Formula & Symmetry & Functional & Mean electron effective mass [m_e] \\
\hline
Ca3ZnO4 & P4/mmm & ML-r²SCAN & 0.40 \\
orthorhombic Cs1 Fe1 O6 Ti2 & Immm, No. 71 & ML-r²SCAN & 10.2 \\